Estimates for ideal, clean interfaces

Formula & Method & Remark & Work of separation [J/m²] \\
\hline
YAlO3 (010) with a V (110) overlayer & ML-estimated r2SCAN+rVV10 & this method failed a lab check: a work of adhesion's change between two substrates & 3.09 \\